ML-r²SCAN gives In₂NiAu₄ (I4/mmm, tetragonal) a ΔE_f of -0.11 eV/atom.

ML-r²SCAN predicts that Pd₃Al₄Ge (R3m, rhombohedral) has a ΔE_f of -0.62 eV/atom.